trigonal Zr10Ru7 (P-31m) | ML-r2SCAN meta-GGA | bulk resistivity at room temperature 39.3 μΩ cm
monoclinic Y2GeSi (P2_1/m), pair of Ge_Y and Y_Ge antisite defects, charge: 0 | ML-r2SCAN meta-GGA | formation energy of a close antisite pair 5.68 eV
a-SiC0.263N0.053 (ρ = 2.169 g/cm³) | ML-r²SCAN+rVV10 (remark: a learned potential made the glass) | energy of formation 0.28 eV/atom
BaZn2(PO4)2 (P21/c), K on Ba's site, in the growth that favours it most | ML-r²SCAN with HSE06 band edges (remark: further charges may be stable) | defect formation energy with E_F halfway between the VBM and CBM -0.22 eV
orthorhombic Y2Ni2Pd (Immm) | ML-HSE06 hybrid DFT | estimated E_gap 0.00 eV
AlGaN (93.75% Al)/In0.125Al0.125Ga0.75N heterojunction (substrate: ZnO(0001)) | ML-HSE06 with spin–orbit coupling (remark: this method failed a lab check) | valence-band offset (Al0.9375Ga0.0625N minus In0.125Al0.125Ga0.75N) -0.42 eV
SrSnO3/KTaO3 heterojunction (substrate: SrHf0.25Ge0.75O3(001)) | an ML model of a dielectric-dependent hybrid with spin–orbit coupling (remark: this method failed a lab check) | conduction-band offset (KTaO3 minus SrSnO3) -0.51 eV
fcc Cu(110)/rhombohedral CuRhO2(01-12) | ML-r²SCAN+rVV10 (remark: this method failed a lab check) | work of separation W_sep 2.08 J/m²
cubic In4GeSe4 (Pa-3), Se(Ge), at the allowed chemical potentials that minimize its formation energy | ML-r²SCAN with HSE06 band edges (remark: further charges may be stable) | defect formation energy with E_F halfway between the VBM and CBM 0.42 eV
K3Cr2Co3F16 (P4/n) | ML-r²SCAN+U | valence-band hole effective mass 34 m0
α-BaCu2S2(100) covered by fcc Ag(100) | ML-r²SCAN+rVV10 with HSE06 band edges (remark: this method failed a lab check) | E_c − E_F at the interface 1.24 eV
ZrBi on SiGe(001) | ML-r2SCAN meta-GGA | specific interface energy γ_i 0.38 J/m²